Approximate values from a learned model for materials that may not exist (not first-principles results).

| compound | space group | method | valence-band density-of-states effective mass [mₑ] |
|---|---|---|---|
| F6 Hg1 Li1 Rh1 | No. 163 | ML-DFT (r2SCAN) | 18.7 |